Estimated by a model fitted to DFT

| formula | space group | case | method | remark | result |
|---|---|---|---|---|---|
| beta-Ga2O3 | C2/m | Mn substituting for Ga beside a Li_Ga substitution | surrogate HSE06 | shallow levels aren't counted | depth of the +2/+1 level below the CBM 3.47 eV |
| Si | Fd-3m | migration of interstitial Cu, diamond-cubic, charge -1 | surrogate r2SCAN | - | migration enthalpy 0.48 eV |
| monoclinic HfO2 | P21/c | one La atom in place of a host Hf atom as a nearest neighbour of Mn substituting for Hf | ML-HSE06 | - | binding energy when E_F lies at the host's own trapped hole's level 0.21 eV |
| Si2N2O | - | interstitial S atom, q = +2, orthorhombic | ML-predicted HSE06 | - | activation energy for migration 1.01 eV |
| LiTaO3 | R3c | diffusing Co interstitials in charge state +1, rhombohedral | ML-estimated HSE06 | - | kinetic barrier to long-range diffusion 1.39 eV |
| germanium | - | B on Ge's site next to interstitial F | ML-HSE06 | - | complex binding energy for total charge 0 0.72 eV |
| w-AlN | - | one As atom in place of a host N atom and N at a site normally held by Al on neighbouring sites | estimated HSE06 | shallow levels aren't counted | 0/-1 ionization level above the VBM 3.27 eV |
| ZnTe | F-43m | +1 state of Ge interstitial, zinc-blende | surrogate r2SCAN | - | migration barrier 0.59 eV |